CoTi4Se8 (space group C2/m), single Co ↔ Ti site swap, charge: 0 by ML-DFT-r2SCAN → antisite pair formation energy (nearby sites) 0.96 eV
KGaGeS4 (space group P21), Ge and S on each other's sites, charge: 0 by ML-r2SCAN+rVV10 → antisite pair formation energy (nearby sites) 3.40 eV
Sc3ZnN (space group Pm-3m), single Sc ↔ Zn site swap, charge: 0 by ML-DFT-r2SCAN → antisite pair formation energy (nearby sites) 4.52 eV
Ru2IrO7 (space group C2/c), single Ru ↔ Ir site swap, charge: 0 by ML-DFT-r2SCAN → antisite pair formation energy (nearby sites) 0.05 eV